Estimated by a model fitted to DFT

Task: estimate the ML-r2SCAN+rVV10 result for Fddd RuAl2(101) on P212121 GeF2(100).
Answer: work of separation 1.82 J/m²

Task: estimate the ML-r2SCAN+rVV10 result for I4/mcm titanium diantimonide (112) deposited on I4₁/amd NbBO₄(100) (remark: this method failed a lab check: work of separation).
Answer: work of separation 1.61 J/m²

Task: estimate the ML-r2SCAN+rVV10 result for Fm-3m Au(111) on C2/c CaGa4O7(110) (remark: this method failed a lab check: work of separation).
Answer: work of separation 1.06 J/m²

Q: What does ML-r2SCAN+rVV10 give for R3̄m LiPb(101̄1) deposited on Pm3̄m yttrium hexaboride (111)?
A: The work of separation is 1.08 J/m².

Task: estimate the ML-r2SCAN+rVV10 result for nickel(001) on TaN-terminated tungsten carbide-structured tantalum nitride (101̄1) (remark: this method has passed no lab check, and failed one on pairs that react).
Answer: work of separation 4.07 J/m²

Q: What does ML-r2SCAN+rVV10 give for Be(0001) on Ga2O3(11−20) (corundum structure) (remark: this method failed a lab check: a work of adhesion's change between two substrates)?
A: The work of separation is 2.26 J/m².

Task: estimate the ML-r2SCAN+rVV10 result for Ccce AuSn₄(110) deposited on I4/mcm rubidium azide (101) (remark: this method failed a lab check: work of separation).
Answer: work of separation 0.46 J/m²

Task: estimate the ML-r2SCAN+rVV10 result for Pnma zirconium monogermanide (001) deposited on P6₃/mmc scandium monotelluride (101̄3).
Answer: work of separation 1.66 J/m²